Please note that all values here are machine-learned estimates of the indicated method's results, not actual calculations or measurements. Some random noise has been added.

For Ni incorporated on the Hf sublattice next to the Co interstitial (Ni_Hf–Co_i) in m-hafnium(IV) oxide, the ML-predicted hybrid DFT (HSE06) association energy for neutral defects (energy cost of separating the pair) is about 5.3 eV.
Next is the (V_P + W_In) complex in InP (indium phosphide), where ML-predicted hybrid DFT (HSE06) puts the binding energy (positive if they attract) (between neutral defects) at -0.2 eV.
With exchange and correlation described by ML-predicted hybrid DFT (HSE06), the binding energy for neutral pair from neutral constituents (> 0 is attractive) for $\mathrm{V_{Zn}}$-$\mathrm{Li_{Zn}}$ in zinc-blende ZnS (F$\bar{4}$3m) is 0.0 eV.
For Agᵢ–Ca_W in tungstenite (WS₂) (P6₃/mmc), we find the ML-predicted hybrid DFT (HSE06) E_bind for neutral defects (positive means attraction) to be 1.8 eV.
The ML-predicted hybrid DFT (HSE06) functional places the E_bind (energy cost of separating the pair) for neutral defects for Bi on the Sb site paired with N on the Sb site in zincblende gallium antimonide at 0.34 eV.
Our ML-predicted hybrid DFT (HSE06) estimate of the defect-pair binding energy (all species neutral, positive for attraction) for the Cl adatom as a nearest neighbour of the Cr adatom in monolayer WS2 is about 4.34 eV.
The ML-predicted hybrid DFT (HSE06) number for the binding energy of the complex (neutral pair from neutral constituents, positive means attraction) of the Br–O complex ($\mathrm{Br_{N}}$–$\mathrm{O_{i}}$) in β-Si$_3$N$_4$ is 5.9 eV.
For the pairing energy (energy released on pairing) for neutral pair from neutral constituents of In on Ca's site next to interstitial Li in CaF2 (Fm-3m), ML-predicted hybrid DFT (HSE06) yields about 0.9 eV.
Next is a Fe interstitial defect paired with Bi substituting for O in A-lanthanum oxide, where ML-predicted hybrid DFT (HSE06) puts the E_bind (neutral defects, > 0 is attractive) at 3.4 eV.
Note that the ML-predicted hybrid DFT (HSE06) binding energy (positive if they attract) (between neutral defects) for the oxygen–barium complex (O_i–Ba_Ti) in tetragonal STO is 0.1 eV.
Turning to a Ru interstitial defect complexed with As at the O position in rhombohedral perovskite LaAlO3, the ML-predicted hybrid DFT (HSE06) binding energy (energy released on pairing) for neutral defects amounts to 3.3 eV.
